Surrogate-model predictions

We ran estimated HSE06 on Feᵢ–Fe_Si in diamond cubic Si and found that its binding energy of the complex (energy cost of separating the pair) for Fe_Si• + Feᵢ• ⇌ (Fe_Si–Feᵢ)•• is 0.24 eV.

When Mg on Si's site next to interstitial vanadium (V, which isn't a vacancy) in α-quartz SiO2 [P3221] is calculated with ML-predicted HSE06, the binding energy of the complex (energy cost of separating the pair) for neutral defects is 7.41 eV.

We ran surrogate HSE06 on Fᵢ–Na_Cd in zinc-blende CdTe [#216] and found that its binding energy of the complex (energy cost of separating the pair) for E_F = E_v + E_g/2 is -0.08 eV.

We ran ML-estimated HSE06 on Mo on In's site next to Mo on In's site in bixbyite In2O3 [Ia-3] and found that its binding energy of the complex (energy cost of separating the pair) for Fermi level at the host's own trapped hole's level is -3.39 eV.

We ran ML-HSE06 on Br on O's site next to Ca on Hf's site in monoclinic HfO2 [P21/c] and found that its binding energy of the complex (energy cost of separating the pair) for n-type limit, E_F = E_c is 0.43 eV.

We ran ML-HSE06 on As on Ga's site next to S on N's site in wurtzite GaN [P63mc] and found that its binding energy of the complex (energy cost of separating the pair) for p-type limit, E_F = E_v is -1.3 eV.

When P_O–Be_Zr in HfZrO₄ [#7] (an ordered alloy) is calculated with ML-estimated HSE06, the binding energy of the complex (energy cost of separating the pair) for Be_Zr′′ + P_O••••• ⇌ (Be_Zr–P_O)••• is 4.78 eV.

When interstitial Co next to interstitial H in rutile GeO2 [P42/mnm] is calculated with surrogate HSE06, the binding energy of the complex (energy cost of separating the pair) for E_F = E_v + E_g/2 is -0.51 eV.

We ran surrogate HSE06 on In on C's site next to Sc on Si's site in 4H-SiC [P63mc] and found that its binding energy of the complex (energy cost of separating the pair) for neutral defects is 1.67 eV.

We ran ML-estimated HSE06 on Ti_Mo–Be_Mo in molybdenite (MoS₂) [#194] and found that its binding energy of the complex (energy cost of separating the pair) for Be_Mo× + Ti_Mo′ ⇌ (Be_Mo–Ti_Mo)′ is 0.77 eV.

When Te_N–Ga_Al in wurtzite AlN [#186] is calculated with ML-estimated HSE06, the binding energy of the complex (energy cost of separating the pair) for Ga_Al× + Te_N× ⇌ (Ga_Al–Te_N)× is 0.43 eV.

We ran estimated HSE06 on Zr_Al–B_Al in sapphire (Al₂O₃) and found that its binding energy of the complex (energy cost of separating the pair) for B_Al• + Zr_Al• ⇌ (B_Al–Zr_Al)•• is 0.15 eV.

We ran ML-estimated HSE06 on Oᵢ–La_B in cubic BAs [#216] and found that its binding energy of the complex (energy cost of separating the pair) for neutral defects is 0.43 eV.

When Zn_Ge–N_Ge in alpha-Ge is calculated with ML-HSE06, the binding energy of the complex (energy cost of separating the pair) for E_F = E_v + E_g/2 is 1.34 eV.

When Be on In's site next to Ca on In's site in zinc-blende InP [F-43m] is calculated with estimated HSE06, the binding energy of the complex (energy cost of separating the pair) for Be_In′ + Ca_In′ + 2 h⁺ ⇌ (Be_In–Ca_In)× is 0.31 eV.

When Cu on Zr's site next to interstitial Cr in monoclinic ZrO2 [P21/c] is calculated with surrogate HSE06, the binding energy of the complex (energy cost of separating the pair) for Cu_Zr′′′ + Crᵢ× ⇌ (Cu_Zr–Crᵢ)′′′ is 1.09 eV.